1. Fd3̄m La₂Zr₂O₇ (110) with a Cmce BaSiN₂ (010) overlayer: ML-r²SCAN+rVV10 with HSE06 band edges VBO (BaSiN₂ relative to La₂Zr₂O₇) 2.99 eV
2. a-Hf₂₀Sc₅₉Te₂₁: ML-r²SCAN+rVV10 (remark: a learned potential made the glass) energy of formation ΔE_f -0.44 eV/atom
3. bilayer CrSCl: ML-r²SCAN+rVV10 (remark: this method failed a lab check) work of adhesion 0.237 J m⁻²
4. Pnma ZrGe (010)/P6̄2m CaAgP (101̄0): ML-r²SCAN+rVV10 with HSE06 band edges (remark: this method failed a lab check) barrier height Φ_Bn 0.03 eV
5. Ba₅Ge₂S₉ (space group #150), lanthanum substituting for barium (LaBa), in the growth that favours it most: ML-r²SCAN with HSE06 band edges (remark: further charges may be stable) defect formation energy at mid-gap 0.07 eV
6. I4₁/amd YSi₂ (001)/P4₂/mnm MgF₂ (100): ML-r²SCAN+rVV10 with HSE06 band edges (remark: this method failed a lab check) barrier height Φ_Bn 2.57 eV
7. dialuminium titanium pentaoxide (space group #63), chlorine substituting for oxygen (ClO): ML-r²SCAN with HSE06 band edges (remark: further charges may be stable) (+1/0) level relative to the valence band maximum 3.87 eV
8. Ba3HoRu2O9 (space group P63/mmc): ML-G0W0 with spin-orbit coupling (remark: 4f levels left out) estimated E_gap 1.56 eV
9. Fm3̄m LaN (100) with a Cmcm ScGe₂ (010) overlayer: ML-r²SCAN+rVV10 (remark: this method failed a lab check) interfacial work of separation 1.74 J m⁻²
10. a-Sc₂Ti₂O₇/single-layer WSe₂: ML-r²SCAN with hybrid band edges (remark: a learned potential made the glass; this method failed a lab check) conduction-edge offset (Sc₂Ti₂O₇ relative to WSe₂) 0.50 eV
11. KDyS₂ (space group #194), one potassium and one dysprosium atom with their lattice sites swapped, charge: 0: ML-r2SCAN formation energy of a close antisite pair 2.24 eV
12. Cu₂Al₂Te₃Se (space group #5), cobalt substituting for copper (CoCu): ML-DD-RSH-CAM (remark: further charges may be stable) (+1/0) level relative to the valence band maximum 1.41 eV